# Predictions of a model fitted to DFT for real and hypothetical materials

When AgAs₂Zr₆ (#189) is calculated with ML-r2SCAN meta-GGA, the plasma frequency is 2.92 eV.
When BaSrIn3Pd (Cm) is calculated with ML-r2SCAN meta-GGA, the plasma frequency is 3.05 eV.
We ran ML-r2SCAN meta-GGA on Al3Ga8Au9Se4 (I-42m) and found that its plasma frequency is 3.31 eV.
We ran ML-r2SCAN meta-GGA on Hf2Ti3Mn12Si10Pt8 (P42/mnm) and found that its plasma frequency is 1.64 eV.
When Mn2ZnAl (Fm-3m) is calculated with ML-r2SCAN meta-GGA, the plasma frequency is 5.43 eV.
When Cu₃Hf₁₂N₇Pa (#194) is calculated with ML-r2SCAN meta-GGA, the plasma frequency is 2.40 eV.
When AlAuC₂Ta₄ (#187) is calculated with ML-r2SCAN meta-GGA, the plasma frequency is 3.87 eV.
When AgAl₃Ba (#63) is calculated with ML-r2SCAN meta-GGA, the plasma frequency is 4.33 eV.
We ran ML-r2SCAN meta-GGA on CuGa₃Rh₂Sc₃ (#189) and found that its plasma frequency is 4.02 eV.
We ran ML-r2SCAN meta-GGA on Ir4ZnIn (C2/m) and found that its plasma frequency is 4.22 eV.
We ran ML-r2SCAN meta-GGA on Mg₃Nb₃Pt₂ (#155) and found that its plasma frequency is 3.07 eV.
When SrNiPdBi2 (P4/nmm) is calculated with ML-r2SCAN+rVV10, the plasma frequency is 4.06 eV.
We ran ML-r2SCAN meta-GGA on As₃Rh₄Si (#6) and found that its plasma frequency is 2.97 eV.
When Al₇Fe₄NiYb (#139) is calculated with ML-r2SCAN meta-GGA, the plasma frequency is 2.73 eV.
We ran ML-r2SCAN meta-GGA on Si₂Sr (#191) and found that its plasma frequency is 6.00 eV.
When Co₈Cr₃Ga₃Hf₄Ru₃Y₃ (#87) is calculated with ML-r2SCAN meta-GGA, the plasma frequency is 1.81 eV.